# ML estimates (not simulated directly)

ML-r²SCAN run on Mn2FeRh4Ag [Pmmn] finished: bulk modulus K = 181 GPa
ML-r²SCAN+rVV10 run on antimony pentabromide (SbBr5) [P6_3/mmc] finished: effective mass of holes = 3.22 m_0
ML-HSE06 + SOC run on InxGa1−xSb (x = 0.125)/InxAl1−xAs (x = 0.8125) interface (substrate: InSb(110)) (remark: this method failed a lab check) finished: valence band offset of In0.125Ga0.875Sb with respect to In0.8125Al0.1875As = 0.43 eV
ML-r²SCAN+U run on Ca2Cu3O5 [Immm] finished: predicted electronic band gap = 1.09 eV
ML-r²SCAN with HSE06 band edges run on hafnium oxide (HfO2) [Pca2_1], niobium dopant on a hafnium site (remark: further charges may be stable) finished: (0/1+) level relative to the valence band maximum = 3.70 eV
ML-r²SCAN+U run on BiNiO(AsO4) [P-1] finished: shear modulus G = 42.4 GPa
ML-r²SCAN with HSE06 band edges run on RhSbAs [P2_1/c], phosphorus dopant on an arsenic site, optimal growth conditions for forming the defect (remark: further charges may be stable) finished: formation energy (EF = Eg/2) = 0.17 eV
ML-r²SCAN run on Pt3NbIn2 [Cmmm] finished: Drude plasma frequency = 4.11 eV
ML-r²SCAN, from the Fermi surface run on Sr2Ti2ZnN5 [I4/m] finished: mean plasma frequency = 1.87 eV
ML-r²SCAN run on a-SiO2/(Cs,Ti)Ox/a-HfO2 (Cs:Ti = 75:25 in the interlayer) (remark: a learned potential made the glass; this method failed a lab check; the HfO2 is largely crystalline) finished: gate threshold voltage shift = -1.722 V
ML-r²SCAN run on NiFeSb [P2_1/m] finished: heat of formation = -0.01 eV per atom
ML-r²SCAN run on K2PaNbO6 [P4mm] finished: r2SCAN electronic dielectric constant = 4.10